C9H10BrNO in No. 9 was studied in ML-DFT (r2SCAN), where its hole mass equals 8.2 m0. Within ML-r2SCAN+rVV10, MoSnZnTi5Ta in No. 111 is found to have a shear modulus of elasticity of 49.0 GPa. Within ML-hybrid DFT (HSE06), SrCa4EuAsBr9 in Fdd2 is found to have a predicted bandgap energy of 2.41 eV. Within ML-DFT (r2SCAN), melt-quenched amorphous calcium-carbon (48 at.% Ca and 52 at.% C, mass density 2.476 g cm⁻³) (remark: a learned potential made the glass) is found to have an ε_s of 14.3. Within ML-r2SCAN+rVV10, the (101) surface of Cu4Pd5 in Pmmn is found to have a workfunction of 4.95 eV. Zn3BeS4 in I-42m (at 300 K) was studied in ML-DFT (r2SCAN), where its isotopically pure lattice thermal conductivity equals 20.4 W/mK. Within ML-DFT (r2SCAN), the (102) surface of NbTiY2Ge2 in No. 115 is found to have a workfunction of 3.62 eV. Within ML-RPBE, the (151) surface of Sn7Cu2Ho2Zn in No. 65 is found to have a H adsorption energy (RPBE) of 0.05 eV.